Estimates, from a fitted model

For BiSrS2I: ML-estimated band gap ≈ 1.40 eV
For PdHg4: ML-estimated bulk modulus K ≈ 45.5 GPa
For hafnium phosphide (HfP): ML-estimated energy of formation ≈ -1.57 eV/atom
For LiGaGe2O6 (space group C2/c): ML-estimated bulk modulus K ≈ 135 GPa
For Rb4SrAs2: ML-estimated thermal conductivity ≈ 0.326 W/(m K)
For Tb2GeN2O2: ML-estimated relative permittivity ≈ 12.0
For Ag4In3Rb3Te8: ML-estimated band gap ≈ 1.41 eV
For BiI0.15Br0.85: ML-estimated band gap ≈ 0.23 eV